1. orthorhombic AsBi₂Fe₇Ir₂Y₃ [Cmc2₁, orthorhombic]: ML-DFT (r2SCAN) Im ε_inter at ħω = 1 eV 30.3
2. tetragonal Pt₂RhZn [I4/mmm, tetragonal]: ML-DFT (r2SCAN) Im ε_inter at ħω = 1 eV 58
3. orthorhombic AuCaLa [Cmcm, orthorhombic]: ML-DFT (r2SCAN) Im ε_inter at ħω = 1 eV 33.6
4. Ta2SnO5 [Cmcm]: ML-r2SCAN+rVV10 Im ε_inter at ħω = 1 eV 2.94
5. Ni4O3 [Pm-3m]: ML-DFT (r2SCAN) Im ε_inter at ħω = 1 eV 19.2
6. La2PtAu [Amm2]: ML-DFT (r2SCAN) Im ε_inter at ħω = 1 eV 23.9
7. monoclinic Ni₄Sr₃Zn₂ [C2/m, monoclinic]: ML-DFT (r2SCAN) Im ε_inter at ħω = 1 eV 23.5
8. rhombohedral AuPd₄Sc₂Ti [R-3m, rhombohedral]: ML-DFT (r2SCAN) Im ε_inter at ħω = 1 eV 27.4
9. orthorhombic La₆Ni₂Zn [Immm, orthorhombic]: ML-DFT (r2SCAN) Im ε_inter at ħω = 1 eV 50.6
10. La2Cu4Ga3 [Cmce]: ML-DFT (r2SCAN) Im ε_inter at ħω = 1 eV 42.8
11. Y2La3Sn2 [R-3m]: ML-DFT (r2SCAN) Im ε_inter at ħω = 1 eV 30.1
12. Pd5GaAg6 [Immm]: ML-DFT (r2SCAN) Im ε_inter at ħω = 1 eV 20.8
13. tetragonal Co₂EuSi₂ [I4/mmm, tetragonal]: ML-DFT (r2SCAN) Im ε_inter at ħω = 1 eV 30.3
14. orthorhombic CuGa₅NiPt [Imm2, orthorhombic]: ML-DFT (r2SCAN) Im ε_inter at ħω = 1 eV 38.3
15. SbUSe3 [Pnma]: ML-DFT (r2SCAN) Im ε_inter at ħω = 1 eV 7.1
16. ScAgGa5 [P4/mmm]: ML-DFT (r2SCAN) Im ε_inter at ħω = 1 eV 42.2